Approximate values: calculated results with some random noise added.

For the Mg0.1875Cd0.125Zn0.6875O/ZnO heterojunction grown on ZnO(10−10) (remark: this method failed a lab check: barrier for holes), we find the approximate HSE06 + SOC valence band offset of the first layer with respect to the second layer to be about -0.3 eV.
With the approximate HSE06 + SOC functional, the valence band offset of the first layer with respect to the second layer for Al0.9375Ga0.0625As0.1875P0.8125/Al0.5625Ga0.4375P on GaP(001) works out to -0.23 eV.
In this work, the valence band offset of the first layer with respect to the second layer for In0.3125Ga0.6875As0.375P0.625/Al0.0625Ga0.9375As on GaAs(001) at the approximate HSE06 + SOC level is -0.1 eV.
The approximate dielectric-dependent hybrid + SOC valence band offset of the first layer with respect to the second layer for the SrxPb1−xSnO3 (x = 0.5)/KNbO3 heterojunction grown on Sr0.5Pb0.5HfO3(001) is 0.06 eV.
For the valence band offset of the first layer with respect to the second layer for the Al0.125Ga0.875P0.6875Sb0.3125/GaAs heterojunction grown on GaAs(001), the approximate HSE06 + SOC value is 0.2 eV.
We report the approximate HSE06 + SOC valence band offset of the first layer with respect to the second layer for the In0.5Al0.4375Ga0.0625As/InP heterojunction grown on InP(001) as about 0.36 eV.
Density functional theory with approximate HSE06 + SOC puts the valence band offset of the first layer with respect to the second layer for Cd0.9375Mg0.0625Te/CdSe0.1875Te0.8125 on CdTe(001) at -0.08 eV.
For the AlAs1−xSbx (x = 0.8125)/InAs heterojunction grown on InAs0.875P0.125(001), approximate HSE06 + SOC gives the valence band offset of the first layer with respect to the second layer as about 0.29 eV.
We report the approximate HSE06 + SOC valence band offset of the first layer with respect to the second layer for the AlxGa1−xAs (x = 0.3125)/AlAs heterojunction grown on GaAs(001) as about 0.43 eV.
The valence band offset of the first layer with respect to the second layer that approximate HSE06 + SOC assigns to the Si1−xGex (x = 0.78125)/Si heterojunction grown on Si(001) is 0.70 eV.
Entry for the AlAs0.3125P0.0625Sb0.625/Al0.5625Ga0.4375P0.1875Sb0.8125 heterojunction grown on GaSb(001): approximate HSE06 + SOC valence band offset of the first layer with respect to the second layer = -0.48 eV.
Approximate HSE06 + SOC puts the valence band offset of the first layer with respect to the second layer for the In0.4375Al0.4375Ga0.125As0.9375Sb0.0625/In0.3125Al0.1875Ga0.5As0.5Sb0.5 heterojunction grown on InP(001) at about -0.6 eV.
For the InxGa1−xAs (x = 0.375)/In0.5Ga0.5As0.875P0.125 heterojunction grown on AlAs0.875Sb0.125(110), approximate HSE06 + SOC gives the valence band offset of the first layer with respect to the second layer as 0.1 eV.
For the InxGa1−xAs (x = 0.625)/In0.5625Al0.4375As0.625P0.375 heterojunction grown on InP(001), the valence band offset of the first layer with respect to the second layer expected from approximate HSE06 + SOC is 0.48 eV.
Evaluating the valence band offset of the first layer with respect to the second layer for the In0.0625Al0.9375As0.4375Sb0.5625/In0.1875Ga0.8125As0.75Sb0.25 heterojunction grown on InP(001) with approximate HSE06 + SOC gives about -0.11 eV.
